Surrogate-model predictions

diamond cubic Si, In_Si-Pd_Si complex by estimated HSE06 (remark: shallow levels aren't counted) → 0/-1 thermodynamic level (from VBM) 0.76 eV
B1 magnesium oxide, substitutional gallium on the magnesium site next to a vanadium interstitial defect by ML-HSE (remark: shallow levels aren't counted) → double donor level (+/2+) above Ev 4.57 eV
GaP, Sr interstitial [+2], zinc-blende by estimated r2SCAN → long-range migration barrier 1.47 eV
zinc-blende InP, S_P-Cr_i pair by ML-estimated HSE06 → pair binding energy (S_P(+1) + Cr_i(0) → S_P–Cr_i(+1)) 0.13 eV